# Values estimated by a neural network for materials that may not exist

ML-r²SCAN run on Li3B2C6 (No. 191), (30-31) surface finished: surface formation energy = 1.41 J m⁻²
ML-r2SCAN+rVV10 run on CuAl (11-2) (C2/m)/KCl (100) (Fm-3m) junction (remark: this method failed a lab check) finished: interfacial work of separation = 0.42 J m⁻²